## LaYAgGe3Rh4 in P-4m2
ML-r2SCAN results
mean sound speed: 2.56 km/s

## Mg7Co2Ag2Pt5 in Cmmm
ML-r2SCAN results
absorption of a small sphere in water (700 to 1350 nm): 3.71 μm²/μm³

## CsNaPt₃Se₂S₂ in C2/c, #15
ML-r2SCAN+rVV10 results
hole density of states mass: 2.04 m_e

## Ac₄IrN₂Se₂ in C2/m, #12
ML-r2SCAN+rVV10 results
hydrostatic bulk modulus: 68 GPa